* orthorhombic Sc<sub>2</sub>Ge<sub>2</sub>O<sub>7</sub> (scandium pyrogermanate) (Fdd2), 300 K: ML-r2SCAN median speed (heat carriers) 3.17 km/s
* orthorhombic H2 Li1 O4 V1 (Pna2<sub>1</sub>), 300 K: ML-r2SCAN median speed (heat carriers) 2.45 km/s
* orthorhombic Ba1 Ce2 Ho3 O12 (Pmma), 300 K: ML-r2SCAN median speed (heat carriers) 2.46 km/s
* cubic Nb1 Rb3 Se4 (I-43m), 300 K: ML-r2SCAN+rVV10 median speed (heat carriers) 1.25 km/s
* B2CsP2O (R-3m), at 300 K: ML-r2SCAN median speed (heat carriers) 2.71 km/s
* Lu2O2Se (P-3m1), at 300 K: ML-r2SCAN median speed (heat carriers) 2.27 km/s
* orthorhombic O4 Sb1 Sc1 (Pnc2), 300 K: ML-r2SCAN median speed (heat carriers) 3.68 km/s
* trigonal ordered Mg<sub>0.5</sub>Zn<sub>0.5</sub>Se (P3m1), 300 K: ML-r2SCAN median speed (heat carriers) 2.12 km/s
* hexagonal Cu1 La2 Mn1 N2 O2 (P-6m2), 300 K: ML-r2SCAN median speed (heat carriers) 2.65 km/s
* Na3Mg2US6 (C2), at 300 K: ML-r2SCAN median speed (heat carriers) 2.54 km/s
* monoclinic As4 Ca5 Mn1 (Cm), 300 K: ML-r2SCAN median speed (heat carriers) 2.32 km/s
* monoclinic As1 F1 Fe1 O4 (C2/c), 300 K: ML-r2SCAN+U median speed (heat carriers) 2.86 km/s
* stannite Cu<sub>2</sub>CdSnTe<sub>4</sub>, 300 K: ML-r2SCAN+rVV10 median speed (heat carriers) 1.74 km/s
* KNdW2O8 (C2/m), at 300 K: ML-r2SCAN median speed (heat carriers) 2.29 km/s
* monoclinic Ba3 Ca1 S10 Si3 (C2/m), 300 K: ML-r2SCAN+rVV10 median speed (heat carriers) 2.19 km/s
* rhombohedral Ga3 N10 Sc3 Si3 (R32), 300 K: ML-r2SCAN median speed (heat carriers) 4.40 km/s
* hexagonal ordered Ba<sub>0.5</sub>Ca<sub>6.5</sub>As<sub>5</sub> (P6mm), 300 K: ML-r2SCAN+rVV10 median speed (heat carriers) 2.27 km/s
* triclinic Cd1 O4 Ta1 (P-1), 300 K: ML-r2SCAN+U median speed (heat carriers) 2.27 km/s
* tetragonal Fr3 H12 Ir2 K1 Mg1 (P4/mmm), 300 K: ML-r2SCAN median speed (heat carriers) 1.46 km/s
* monoclinic Bi1 Ga1 N4 (C2/c), 300 K: ML-r2SCAN median speed (heat carriers) 2.21 km/s
* rhombohedral Cd1 In1 P1 Se1 (R3m), 300 K: ML-r2SCAN+rVV10 median speed (heat carriers) 1.97 km/s
* monoclinic Os1 Se1 Si1 (P2<sub>1</sub>/c), 300 K: ML-r2SCAN median speed (heat carriers) 3.00 km/s
* trigonal Ni1 O6 Pd1 Te1 (P-31c), 300 K: ML-r2SCAN median speed (heat carriers) 3.29 km/s
* Zn2SiO4 (Imma), at 300 K: ML-r2SCAN median speed (heat carriers) 3.66 km/s